Rough figures, taken from calculations and perturbed at random

Calculations on the nearest-neighbour configuration of a vacant O site and a single Nb atom replacing Zr in m-ZrO2 with approximate HSE06 yield a charge-conserving binding energy for Nb_Zr(-1) + v_O(-1) + e⁻ → Nb_Zr–v_O(-3) of 0.45 eV. Calculations on a N interstitial beside P substituting for N in wurtzite GaN with approximate HSE06 yield a complex binding energy for total charge 0 of 0.65 eV. With approximate HSE06, we obtain for the Al-on-Hf substitution and the Ta_Hf substitutional defect side by side in ferroelectric orthorhombic HfO2 a complex binding energy for total charge 0 of 0.78 eV. Calculations on F on the O site paired with Hf on the La site in hexagonal La2O3 with approximate HSE06 yield a binding energy of the complex formed via F_O(-1) + Hf_La(-1) → F_O–Hf_La(-2) of 0.46 eV.